Estimated by a model fitted to DFT

surrogate r²SCAN+rVV10 run on osmium(0001) in contact with molybdenum disilicide (110) (remark: this method has passed no lab check, and failed one on pairs that react) finished: ideal work of separation (W_sep) = 4.76 J m-2
surrogate r²SCAN+rVV10 run on cubic NiMnSb(111) with a cubic LaRh2(111) overlayer finished: separation work = 3.07 J m-2
surrogate r²SCAN+rVV10 run on P63/mmc Ti2GaC(0001) on Pnma Sr2Si(100) (remark: this method failed a lab check: work of separation) finished: separation work = 1.97 J m-2
surrogate r²SCAN+rVV10 run on tetragonal SrNb4O6(001) with a cubic Co2FeAl(110) overlayer finished: separation work = 1.61 J m-2